ML-r2SCAN meta-GGA gives MnCr₆Ge₄Bi (C2/m) a shear modulus of 50 GPa.
ML-r2SCAN+rVV10 predicts that BiSnF₅ (Pc) has an estimated energy gap of 3.92 eV.
ML-r2SCAN0 gives Ca₃Ga₄O₉ (P1̄) an ε_∞ of 2.90.
ML-r2SCAN with HSE06 band edges gives MgAg deposited on β-Ga₂O₃(100) (remark: this method failed a lab check) an electron injection barrier of 0.09 eV.
ML-r2SCAN with HSE06 band edges gives chlorine replacing oxygen in SrNb₂O₄ (Pbcm) (optimal growth conditions for forming the defect) (remark: further charges may be stable) a defect formation enthalpy with the Fermi energy at midgap of 2.51 eV.
ML-r2SCAN meta-GGA gives Y₂NbRu₂ (Immm) a ΔH_f of -0.31 eV atom⁻¹.
ML-r2SCAN meta-GGA gives rhodium dissolved at low concentration in palladium a heat of solution with respect to the pure elemental solute of 0.22 eV.
ML-r2SCAN meta-GGA gives Nb₂Mo₄PdHg₅C₄ (R3̄m) a compression modulus of 150 GPa.